Estimated by a model fitted to DFT

{"formula": "cubic hafnium oxide (110) covered by silica(100) [I-42d]", "xc": "surrogate r²SCAN+rVV10", "ideal work of separation [J/m^2]": 3.01}
{"formula": "Fm-3m Ag(100) on Fddd RuGa2(111)", "xc": "surrogate r²SCAN+rVV10", "remark": "this method failed a lab check: work of separation", "ideal work of separation [J/m^2]": 2.13}
{"formula": "bcc molybdenum(100) covered by cubic lanthanum monotelluride (100)", "xc": "surrogate r²SCAN+rVV10", "ideal work of separation [J/m^2]": 2.55}
{"formula": "bcc niobium(110) covered by monoclinic molybdenum dioxide (10-1)", "xc": "surrogate r²SCAN+rVV10", "ideal work of separation [J/m^2]": 3.49}
{"formula": "cobalt aluminide (110) on top of molybdenum dioxide (100) (tugarinovite type)", "xc": "surrogate r²SCAN+rVV10", "remark": "this method has passed no lab check, and failed one on pairs that react", "ideal work of separation [J/m^2]": 2.16}
{"formula": "I41/a CaWO4(001) on C2221 Y3TaO7(010)", "xc": "surrogate r²SCAN+rVV10", "ideal work of separation [J/m^2]": 1.16}
{"formula": "cubic scandium monoselenide (100) covered by cubic iron(110)", "xc": "surrogate r²SCAN+rVV10", "ideal work of separation [J/m^2]": 1.98}
{"formula": "antifluorite sodium telluride (111) covered by hexagonal lithium arsenide (0001)", "xc": "surrogate r²SCAN+rVV10", "ideal work of separation [J/m^2]": 0.44}
{"formula": "hexagonal zinc oxide (0001)A covered by β-Zr2N2S(0001)", "xc": "surrogate r²SCAN+rVV10", "ideal work of separation [J/m^2]": 2.66}
{"formula": "β′-NbRu(110) covered by NaCl-type ThGe(100)", "xc": "surrogate r²SCAN+rVV10", "ideal work of separation [J/m^2]": 3.26}
{"formula": "cubic ScPd3(100) covered by orthorhombic YGe3(010)", "xc": "surrogate r²SCAN+rVV10", "ideal work of separation [J/m^2]": 3.95}
{"formula": "cubic boron arsenide (110) covered by orthorhombic MgTe2O5(001)", "xc": "surrogate r²SCAN+rVV10", "ideal work of separation [J/m^2]": 0.31}
{"formula": "cubic ytterbium(111) covered by trigonal V6C5(0001)", "xc": "surrogate r²SCAN+rVV10", "ideal work of separation [J/m^2]": 3.07}
{"formula": "Pnma NdGaO3(001) on Fm-3m NaCl(110)", "xc": "surrogate r²SCAN+rVV10", "ideal work of separation [J/m^2]": 1.03}
{"formula": "tetragonal Zr3GeO8(001) covered by cubic actinium dihydride (111)", "xc": "surrogate r²SCAN+rVV10", "remark": "this method failed a lab check: work of separation", "ideal work of separation [J/m^2]": 1.93}
{"formula": "I4/mcm Zr2Ni(211) on Fm-3m KF(100)", "xc": "surrogate r²SCAN+rVV10", "remark": "this method failed a lab check: work of separation", "ideal work of separation [J/m^2]": 0.63}
{"formula": "cubic TiRu(100) covered by tetragonal copper dialuminide (101)", "xc": "surrogate r²SCAN+rVV10", "ideal work of separation [J/m^2]": 4.75}
{"formula": "cubic trivanadium silicide (100) covered by trigonal nickel ditelluride (0001)", "xc": "surrogate r²SCAN+rVV10", "ideal work of separation [J/m^2]": 2.53}
{"formula": "orthorhombic copper germanium telluride (010) covered by cubic cobalt monosilicide (100)", "xc": "surrogate r²SCAN+rVV10", "ideal work of separation [J/m^2]": 1.32}
{"formula": "L21 Co2FeAl(110) covered by hexagonal niobium gallium carbide (0001)", "xc": "surrogate r²SCAN+rVV10", "ideal work of separation [J/m^2]": 4.93}
{"formula": "cubic cesium lead chloride (100) covered by fcc gold(110)", "xc": "surrogate r²SCAN+rVV10", "remark": "this method failed a lab check: work of separation", "ideal work of separation [J/m^2]": 0.69}
{"formula": "tin(100) on top of magnesium diboride (10−11) (aluminium diboride type)", "xc": "surrogate r²SCAN+rVV10", "remark": "this method has passed no lab check, and failed one on pairs that react", "ideal work of separation [J/m^2]": 1.59}
{"formula": "palmierite-type Ba3P2O8(01-15) covered by tetragonal barium molybdate (101)", "xc": "surrogate r²SCAN+rVV10", "ideal work of separation [J/m^2]": 0.71}
{"formula": "rhombohedral diyttrium carbide (0001) covered by δ-Ni2Si(100)", "xc": "surrogate r²SCAN+rVV10", "ideal work of separation [J/m^2]": 3.22}
{"formula": "Pnma MoO3(100) on R-3m Tl2O(0001)", "xc": "surrogate r²SCAN+rVV10", "ideal work of separation [J/m^2]": 0.3}
{"formula": "P-3m1 HfTe2(0001) on Im-3m Na(111)", "xc": "surrogate r²SCAN+rVV10", "ideal work of separation [J/m^2]": 0.77}
{"formula": "rhombohedral RbSmSe2(0001) covered by zinc-blende aluminum antimonide (111)B", "xc": "surrogate r²SCAN+rVV10", "ideal work of separation [J/m^2]": 0.38}
{"formula": "tetragonal cobalt distannide (100) covered by cubic ZrRh3(111)", "xc": "surrogate r²SCAN+rVV10", "ideal work of separation [J/m^2]": 2.78}
{"formula": "I4/mcm CuAl2(101) on P-3m1 La2O2S(01-11)", "xc": "surrogate r²SCAN+rVV10", "remark": "this method failed a lab check: work of separation", "ideal work of separation [J/m^2]": 1.1}
{"formula": "β-W(100) covered by fcc palladium(100)", "xc": "surrogate r²SCAN+rVV10", "ideal work of separation [J/m^2]": 5.26}
{"formula": "trigonal lanthanum oxysulfide (01-11) covered by tetragonal strontium orthotitanate (001)", "xc": "surrogate r²SCAN+rVV10", "ideal work of separation [J/m^2]": 1.02}
{"formula": "tetragonal cadmium silicon arsenide (101) covered by monoclinic zirconium tritelluride (001)", "xc": "surrogate r²SCAN+rVV10", "remark": "this method failed a lab check: work of separation", "ideal work of separation [J/m^2]": 0.3}